These calculated values have been blurred a little, so none is exact

1. wurtzite AlN, Li on Al's site next to Li on Al's site: approximate HSE06 (remark: the host may rearrange around Li_Al–Li_Al(0); Li_Al–Li_Al can rearrange into a lower defect) stabilization energy of the pair in Li_Al(0) + Li_Al(0) → Li_Al–Li_Al(0) 0.75 eV